Predictions of a model fitted to DFT (not calculations):

[ML-r2SCAN+U] Ca4NiO5 (R-3m): bulk modulus = 130 GPa
[ML-r2SCAN+rVV10 with HSE06 band edges] Sm(0001) (P6₃/mmc) on an AlGaAs₂(100) (P4̄m2) [zincblende (110)] substrate (remark: this method failed a lab check; 4f levels left out): electron barrier = 0.8 eV
[ML-r2SCAN meta-GGA] Ta2Nb4PtP (Pmmm): predicted band gap = 0.0 eV
[ML-r2SCAN meta-GGA] Ca8Au3Si12 (P2), neutral Ca vacancy, Ca-rich: formation energy = 3.1 eV
[ML-r2SCAN meta-GGA] Y₀.₉₇La₀.₀₃O₀.₆₈₉N₀.₅₄₁ glass (remark: a learned potential made the glass): static dielectric constant = 21
[ML-r2SCAN with HSE06 band edges] Sn deposited on O-terminated diamond(110) (remark: this method failed a lab check): electron barrier = 3.9 eV
[ML-r2SCAN meta-GGA] MnS (F4̄3m), at T = 300 K: isotopically pure lattice thermal conductivity = 23 W/(m K)
[ML-HSE06 hybrid DFT] GaLaO₄Sr (P2₁2₁2₁): electronic permittivity = 3.7